Formula, Symmetry, Method, Predicted band gap [eV]
Ir1 Mo6 Ni5, C2/m, ML-r2SCAN meta-GGA, 0.00
Ir1 O7 Ta2, C2/c, ML-r²SCAN+rVV10, 0.00
Li1 Se8 Te8 Tl1 Zn14, P3m1, ML-r²SCANh, 1.19
Cr1 Ir5 Zn4, P4/mmm, ML-r2SCAN meta-GGA, 0.00
Cs4 F12 Mg3 Pb1, R-3m, ML-r2SCAN meta-GGA, 6.02
Ca2 Mn1 Pd3 Sb4, P-4m2, ML-r2SCAN meta-GGA, 0.00
As8 Co8 Cs1 Na1, P3m1, ML-r2SCAN meta-GGA, 0.00
Ca2 Pd3 Si4 Zn1, P-4m2, ML-r2SCAN meta-GGA, 0.00